Au3Zn on ZnS(001) was studied in ML-r2SCAN with HSE06 band edges (remark: this method failed a lab check), where its electron barrier equals 1.62 eV. Within ML-r2SCAN with HSE06 band edges, a Nb4N5/AlN (000-1) stack (remark: this method failed a lab check) is found to have an electron barrier of 2.41 eV. a NiB/InGaP2 (110) stack was studied in ML-r2SCAN with HSE06 band edges (remark: this method failed a lab check), where its electron barrier equals 0.80 eV. LaSe on BeTe(001) was studied in ML-r2SCAN with HSE06 band edges (remark: this method failed a lab check), where its electron barrier equals 1.77 eV. Within ML-r2SCAN with HSE06 band edges, a ScAg/6H-SiC (0001) stack (remark: this method failed a lab check) is found to have an electron barrier of 1.16 eV. YGe on GaN(000-1) was studied in ML-r2SCAN with HSE06 band edges (remark: this method failed a lab check), where its electron barrier equals 0.73 eV. Within ML-r2SCAN with HSE06 band edges, a Ni2Si/H-terminated diamond (111) stack (remark: this method failed a lab check) is found to have an electron barrier of 4.82 eV. Within ML-r2SCAN with HSE06 band edges, an Y2C/GaAs (100) stack (remark: this method failed a lab check) is found to have an electron barrier of 0.19 eV.